Approximate values from a learned model (not first-principles results)

We ran ML-HSE06 on CdF<sub>6</sub>Pd (R-3) and found that its electronic dielectric constant is 2.85.
When Li2Hg3Te4 (P-43m) is calculated with ML-r²SCAN, the electronic dielectric constant is 10.0.